| Compound | Space group | Method | Cohesive energy of the solid [eV/atom] |
|---|---|---|---|
| Rb3Li6DyNiSb4 | F-43m | ML-DFT-r2SCAN | 2.7 |
| monoclinic PdGa$_{6}$Zn$_{2}$Al$_{3}$Sc$_{24}$ | C2/m | ML-DFT-r2SCAN | 4.0 |
| orthorhombic MnYC$_{2}$ | Cmcm | ML-DFT-r2SCAN | 6.0 |
| triclinic C$_{16}$F$_{12}$Cr$_{2}$O$_{6}$Ca | P$\bar{1}$ | ML-r2SCAN+rVV10 | 5.5 |
| rhombohedral YFrTe$_{2}$ | R$\bar{3}$m | ML-r2SCAN+rVV10 | 4.2 |
| Sr7Al4Ge9 | Fmm2 | ML-DFT-r2SCAN | 3.7 |
| Ba3SnAg2 | C2/m | ML-DFT-r2SCAN | 2.9 |
| rhombohedral CdNiBr$_{4}$ | R$\bar{3}$m | ML-r2SCAN+rVV10 | 2.8 |
| triclinic MoNaSeS | P$\bar{1}$ | ML-DFT-r2SCAN | 4.0 |
| BeNi31As32 | P-43m | ML-DFT-r2SCAN | 4.0 |
| monoclinic ZnCuAlLa$_{2}$ | P2$_{1}$/m | ML-DFT-r2SCAN | 3.7 |
| rhombohedral AsP$_{2}$Po$_{4}$ | R$\bar{3}$m | ML-r2SCAN+rVV10 | 2.6 |
| orthorhombic GaBaGe$_{2}$ | Pmc2$_{1}$ | ML-DFT-r2SCAN | 3.6 |
| tetragonal MoSc$_{2}$Ge | P4/mmm | ML-DFT-r2SCAN | 4.8 |
| orthorhombic Ba$_{3}$Te$_{2}$ | Pnma | ML-r2SCAN+rVV10 | 4.0 |
| Ni15PtGe4 | P4/mmm | ML-DFT-r2SCAN | 4.7 |
| orthorhombic ZnTl$_{3}$KO$_{3}$ | Cmmm | ML-r2SCAN+rVV10 | 3.3 |
| cubic AlIn$_{8}$Pt$_{3}$ | Pm$\bar{3}$m | ML-DFT-r2SCAN | 3.8 |
| rhombohedral Mn$_{4}$BaS$_{8}$ | R$\bar{3}$m | ML-DFT-r2SCAN | 4.0 |
| triclinic Na$_{5}$As$_{2}$Sr$_{2}$Po$_{3}$ | P$\bar{1}$ | ML-r2SCAN+rVV10 | 2.9 |
| VSbS5 | P21/c | ML-DFT-r2SCAN | 3.6 |
| Y3Ru2Ga3 | Cmcm | ML-DFT-r2SCAN | 4.8 |
| cubic BiNa$_{2}$RbSe$_{3}$ | P2$_{1}$3 | ML-r2SCAN+rVV10 | 3.0 |
| Y3Rh2Sn4 | C2/m | ML-DFT-r2SCAN | 4.8 |
| rhombohedral Zn$_{2}$CuBa | R$\bar{3}$m | ML-DFT-r2SCAN | 2.4 |
| tetragonal IrMgYCa | P4mm | ML-DFT-r2SCAN | 4.2 |
| tetragonal Pt$_{9}$MnLi$_{2}$ | P4/mmm | ML-DFT-r2SCAN | 5.2 |
| orthorhombic SnCd$_{3}$Cs$_{2}$P$_{4}$ | C222 | ML-r2SCAN+rVV10 | 2.7 |
| hexagonal AuGaZr$_{2}$La$_{2}$ | P$\bar{6}$2m | ML-DFT-r2SCAN | 4.7 |
| trigonal Zn$_{3}$Au$_{2}$RhMg$_{3}$ | P$\bar{3}$ | ML-DFT-r2SCAN | 2.8 |
| monoclinic Co$_{5}$Mn$_{5}$Li$_{3}$Ge$_{5}$ | C2 | ML-DFT-r2SCAN | 3.8 |
| hexagonal MoYTi$_{4}$O$_{4}$ | P6$_{3}$/mmc | ML-DFT-r2SCAN | 6.3 |